Rough figures, taken from calculations and perturbed at random.

Our approximate r2SCAN+rVV10 with HSE06 band edges estimate of the Φ$_{Bp}$ for PbTi$_{3}$O$_{7}$(100) with an Ir(110) overlayer (remark: this method failed a lab check: a barrier's change between two metals on one substrate) is 2.50 eV.
Modelling MoSi$_{2}$ on top of GaN(0001) (remark: this method failed its lab check) with approximate r2SCAN with HSE06 band edges, one finds that the Φ$_{Bp}$ is 2.27 eV.
Turning to SiO$_{2}$(001) [P4$_{1}$2$_{1}$2] with a HoTe(100) overlayer (remark: this method failed a lab check: a barrier's change between two metals on one substrate; 4f levels left out), the approximate r2SCAN+rVV10 with HSE06 band edges Φ$_{Bp}$ amounts to 5.66 eV.
The approximate r2SCAN+rVV10 with HSE06 band edges number for the Φ$_{Bp}$ of ZnSiO$_{3}$(110) with an Er(10$\bar{1}$1) overlayer (remark: this method failed a lab check: a barrier's change between two metals on one substrate; 4f levels left out) is 4.93 eV.
In this work, the Φ$_{Bp}$ for AlSb(110) with a Cu(110) overlayer (remark: this method failed a lab check: a barrier's change between two metals on one substrate) at the approximate r2SCAN+rVV10 with HSE06 band edges level is 1.0 eV.
The value we adopt for the approximate r2SCAN+rVV10 with HSE06 band edges Φ$_{Bp}$ of Ta$_{2}$O$_{5}$(100) with a Hf$_{3}$Al$_{3}$C$_{5}$(0001) overlayer (remark: this method failed a lab check: a barrier's change between two metals on one substrate) is about 4.5 eV.
The approximate r2SCAN with HSE06 band edges Φ$_{Bp}$ for PtGe$_{2}$ on top of 3C-SiC(110) (remark: this method failed its lab check) is 2.1 eV.
For Sb$_{2}$Te$_{3}$(0001) with a Rh(111) overlayer (remark: this method failed a lab check: a barrier's change between two metals on one substrate), the approximate r2SCAN+rVV10 with HSE06 band edges Φ$_{Bp}$ is 0.30 eV.
